Compound	Space group	System	Method	Estimated E_gap at the surface [eV]
RbGdCdTe3	Cmcm	(001) surface	ML-r2SCAN+rVV10	1.60